Estimated by a model fitted to DFT

formula & space group & case & functional & remark & result \\
\hline
alpha-BeO & - & Li$_{\mathrm{i}}$-N$_{\mathrm{i}}$ complex & ML-predicted DFT-HSE06 & - & complex binding energy (positive = bound) for (Li$_{\mathrm{i}}$–N$_{\mathrm{i}}$)$^{2+}$ formed from Li$_{\mathrm{i}}^{1+}$ + N$_{\mathrm{i}}^{1+}$ -0.49 eV \\
w-AlN & - & Sc$_{\mathrm{Al}}$-O$_{\mathrm{i}}$ complex & ML-estimated DFT-HSE06 & shallow levels aren't counted & ε(0/2-) − E$_{v}$ 2.99 eV \\
sinoite (Si$_{2}$N$_{2}$O) & - & Cl$_{\mathrm{N}}$-K$_{\mathrm{Si}}$ complex & estimated DFT-HSE06 & - & complex binding energy (positive = bound) for neutral pair from neutral constituents 7.05 eV \\
ZrHfO$_{4}$ & Pc & Sb$_{\mathrm{Hf}}$-K$_{\mathrm{i}}$ complex, ordered mixed crystal & ML-predicted DFT-HSE06 & shallow levels aren't counted & ε(2+/0) − E$_{v}$ 3.72 eV \\
diamond (C) & - & substitutional N dopant neighboring a substitutional vanadium dopant & ML-estimated DFT-HSE06 & shallow levels aren't counted & ε(1+/0) − E$_{v}$ 2.37 eV \\
zinc blende BN & - & Fe$_{\mathrm{B}}$-Cr$_{\mathrm{i}}$ complex & ML-DFT-HSE06 & - & complex binding energy (positive = bound) for (Fe$_{\mathrm{B}}$–Cr$_{\mathrm{i}}$)$^{1+}$ formed from Fe$_{\mathrm{B}}^{0}$ + Cr$_{\mathrm{i}}^{1+}$ 1.79 eV \\
SiC & P6$_{3}$mc & migration of the Bi$_{\mathrm{C}}$–V$_{\mathrm{C}}$ pair, 4H, q=-2 & estimated DFT-r2SCAN & - & migration barrier 4.03 eV \\
ZnGaInO$_{4}$ & P2/m & La$_{\mathrm{Ga}}$-H$_{\mathrm{i}}$ complex, ordered mixed crystal & ML-DFT-HSE06 & - & complex binding energy (positive = bound) for Fermi energy at mid-gap 0.28 eV \\
wurtzite GaN & P6$_{3}$mc & Cd$_{\mathrm{Ga}}$-Y$_{\mathrm{Ga}}$ complex & estimated DFT-HSE06 & - & complex binding energy (positive = bound) for Fermi energy at the conduction band edge 0.01 eV \\
monoclinic HfO$_{2}$ & P2$_{1}$/c & Cu$_{\mathrm{Hf}}$-Si$_{\mathrm{Hf}}$ complex & ML-predicted DFT-HSE06 & - & complex binding energy (positive = bound) for (Cu$_{\mathrm{Hf}}$–Si$_{\mathrm{Hf}}$)$^{1-}$ formed from Cu$_{\mathrm{Hf}}^{1-}$ + Si$_{\mathrm{Hf}}^{0}$ 1.05 eV \\
zinc blende SiGe & - & F$_{\mathrm{Ge}}$-Sb$_{\mathrm{Si}}$ complex, ordered mixed crystal & ML-DFT-HSE06 & - & complex binding energy (positive = bound) for neutral pair from neutral constituents 1.95 eV \\
β-Si$_{3}$N$_{4}$ & P6$_{3}$/m & Mg$_{\mathrm{Si}}$-Sn$_{\mathrm{Si}}$ complex & ML-estimated DFT-HSE06 & - & complex binding energy (positive = bound) for Fermi energy at mid-gap -0.11 eV \\
ZnTe & F$\bar{4}$3m & diffusion of interstitial Y, zinc-blende, q=+1 & estimated DFT-r2SCAN & - & migration barrier 1.28 eV \\
alpha-Al$_{2}$O$_{3}$ & R$\bar{3}$c & Ge$_{\mathrm{Al}}$-Mn$_{\mathrm{i}}$ complex & surrogate DFT-HSE06 & shallow levels aren't counted & ε(4+/3+) − E$_{v}$ 1.17 eV \\
ZnS & F$\bar{4}$3m & diffusion of interstitial As, zinc-blende, q=+1 & ML-predicted DFT-r2SCAN & - & migration barrier 0.82 eV \\
rhombohedral AlLaO$_{3}$ & - & Ge$_{\mathrm{La}}$-K$_{\mathrm{i}}$ complex & ML-DFT-HSE06 & - & complex binding energy (positive = bound) for (Ge$_{\mathrm{La}}$–K$_{\mathrm{i}}$)$^{2+}$ formed from Ge$_{\mathrm{La}}^{1+}$ + K$_{\mathrm{i}}^{1+}$ 0.4 eV \\
diamond cubic Si & Fd$\bar{3}$m & Pd$_{\mathrm{Si}}$-N$_{\mathrm{i}}$ complex & surrogate DFT-HSE06 & shallow levels aren't counted & acceptor ionization energy (0/1-) 0.75 eV \\
NiSi & Pnma & Co migration by the vacancy mechanism, orthorhombic, on Si's site, paired with a vacancy of Si & surrogate DFT-r2SCAN & - & migration barrier 1.75 eV \\
GaSb & F-43m & C migration by the interstitial mechanism, zinc-blende, charge -2 & ML-DFT-HSE06 & - & migration barrier 0.82 eV \\
α-quartz SiO$_{2}$ & P3$_{2}$21 & P$_{\mathrm{Si}}$-S$_{\mathrm{O}}$ complex & ML-DFT-HSE06 & - & complex binding energy (positive = bound) for (P$_{\mathrm{Si}}$–S$_{\mathrm{O}}$)$^{1+}$ formed from P$_{\mathrm{Si}}^{1+}$ + S$_{\mathrm{O}}^{0}$ 0.24 eV \\
bixbyite In2O3 & Ia-3 & interstitial F next to interstitial In & estimated DFT-HSE06 & - & complex binding energy (positive = bound) for neutral pair from neutral constituents 2.87 eV \\
rock salt MgO & - & F$_{\mathrm{O}}$-Hf$_{\mathrm{Mg}}$ complex & ML-estimated DFT-HSE06 & - & complex binding energy (positive = bound) for (F$_{\mathrm{O}}$–Hf$_{\mathrm{Mg}}$)$^{3+}$ formed from F$_{\mathrm{O}}^{1+}$ + Hf$_{\mathrm{Mg}}^{2+}$ -1.14 eV \\
anatase TiO$_{2}$ & I4$_{1}$/amd & Fe$_{\mathrm{Ti}}$-Li$_{\mathrm{i}}$ complex & surrogate DFT-HSE06 & - & complex binding energy (positive = bound) for (Fe$_{\mathrm{Ti}}$–Li$_{\mathrm{i}}$)$^{1+}$ formed from Fe$_{\mathrm{Ti}}^{0}$ + Li$_{\mathrm{i}}^{1+}$ 0.17 eV \\
ZrSiO4 & I41/amd & vanadium migration by the interstitial mechanism, zircon-type, charge +2 & ML-DFT-r2SCAN & - & migration barrier 0.94 eV \\